These calculated values have been blurred a little, so none is exact

Formula  Symmetry  System  Functional  Remark  Result
monoclinic HfO2  -  N_O substitutional defect immediately neighbouring Mg at a site normally held by Hf  approximate HSE06  Mg_Hf–N_O(+3) has rearranged away from the named sites; the host may rearrange around N_O(+3)  fixed-charge binding energy (q = +3) 3.52 eV
monoclinic Ga2O3  -  Al_Ga substitution next to an O_i interstitial  approximate HSE06  -  ε(0/-2) referenced to the valence band edge 3.31 eV
wurtzite BeO  -  B substituting for Be with a single Be vacancy as its nearest neighbour  approximate HSE06  -  thermodynamic charge transition level (+2/+1) from the valence band 0.22 eV
Al2O3  -  -1 state of Cl_i, corundum  approximate r2SCAN  In r2SCAN a form with the displaced host atom further from the guest, or the host further rearranged, lies up to 0.2 eV below the lowest compact form; The r2SCAN search in 270 sites also met a path whose top is at only about 0.8 eV  migration barrier (in all three dimensions) 0.98 eV
wurtzite GaN  -  one Li atom in place of a host Ga atom with substitutional Sn on the Ga site as its nearest neighbour  approximate HSE06  -  fixed-charge binding energy (q = 0) 0.65 eV
silicon  -  gold at a substitutional site complexed with vanadium in an interstitial position  approximate DFT-HSE06  -  transition level ε(0/1-) measured from the VBM 0.6 eV
m-ZrO2  -  complex of calcium substituting for zirconium and a hydrogen atom at an interstitial site  approximate HSE06  the host may rearrange around Ca_Zr–H_i(+1)  ε(+1/-1) − E_V 0.89 eV
AlN  P63mc  In in interstitial configuration, q = +1, wurtzite  approximate r2SCAN  r2SCAN's barrier changed by +0.47 eV from the smaller supercell to the larger, so it may not be converged in the cell's size  long-range migration barrier (within the (0 0 1) plane) 0.5 eV
alpha-quartz SiO2  -  Hf on the Si sublattice as a nearest neighbour of Hf substituting for Si  approximate HSE06  -  binding energy when E_F lies at the conduction band's bottom -0.09 eV
Nb  -  Ge_Nb + V_Nb complex, bcc  approximate r2SCAN  -  long-range migration barrier (in all three dimensions) 1.36 eV
zinc-blende GaAs  -  nitrogen in place of one arsenic atom next to a missing arsenic atom  approximate HSE06  N_As–v_As can rearrange into a lower defect; v_As can rearrange into a lower defect  stabilization energy of the pair in N_As(0) + v_As(+3) → N_As–v_As(+3) 0.13 eV